formula & functional & remark & work of separation [J/m²] \\
\hline
PdHg(111) [P4/mmm]/SrS(100) [Fm-3m] junction & ML-r²SCAN+rVV10 & this method failed a lab check & 0.93 \\
Pnma Ru2Si(001) on Fm-3m Rh2P(111) & ML-r²SCAN+rVV10 & this method failed a lab check & 3.46 \\
MoSi$_{2}$(001) [I4/mmm]/CaCO$_{3}$(10-14) [R-3c] junction & ML-r²SCAN+rVV10 & this method failed a lab check & 0.76 \\
I4/mmm Na4OI2(001) on Fm-3m RbH(100) & ML-r²SCAN+rVV10 & this method failed a lab check & 0.15 \\
TaN(100) [Fm-3m]/MgTe(10-10) [P6$_{3}$mc] junction & ML-r²SCAN+rVV10 & this method failed a lab check & 0.84 \\
P63/mmc MoS2(0001) on Fd-3m Ge(100) & ML-r²SCAN+rVV10 & this method failed a lab check & 0.43 \\
I4/mcm Nb5Si3(110) on Fddd RuAl2(101) & ML-r²SCAN+rVV10 & this method failed a lab check & 3.86 \\
Fm-3m LiCl(100) on Pnma Co2Si(100) & ML-r²SCAN+rVV10 & this method failed a lab check & 1.04 \\